Estimated by a model fitted to DFT

Within surrogate r²SCAN+rVV10, orthorhombic GeSe(100) covered by orthorhombic InS(100) is found to have a work of separation of 0.21 J m-2.
Within surrogate r²SCAN+rVV10, rhombohedral HgIn(01$\bar{1}$2) covered by tetragonal TaRu(101) is found to have a work of separation of 2.48 J m-2.